| formula | space group | case | method | result |
|---|---|---|---|---|
| BaMn2P2 | I4/mmm | at 300 K | ML-r2SCAN meta-GGA | percentage contribution of four-phonon processes to the scattering of heat-carrying phonons 11 |
| CaBiS$_2$Cl | C2/m | - | ML-r2SCAN+rVV10 shifted to the HSE06 gap | predicted absorption onset relative to the band gap 0.27 eV |
| NiIn$_{14}$ | Cmce | - | ML-r2SCAN meta-GGA | ε$_2$^inter(3 eV) 7.3 |
| Fe$_3$Li$_2$Mo$_3$ | Immm | - | ML-r2SCAN meta-GGA | energy width ΔE of the hyperbolic window 0.00 eV |
| Co$_{15}$Ni$_2$Sn | P4/mmm | - | ML-r2SCAN meta-GGA | magnetic moment per atom 1.58 μB/atom |
| Sc$_3$Cu$_3$Ga | Cmcm | - | ML-r2SCAN meta-GGA | lowest plasmon excitation energy 14 eV |
| Ti$_6$IrPb | Pm-3 | - | ML-r2SCAN meta-GGA | volume 17 Å³/atom |
| HgFe$_3$Se$_4$ | Cm | at 300 kelvin | ML-r2SCAN meta-GGA | median heat-carrier lifetime 10 ps |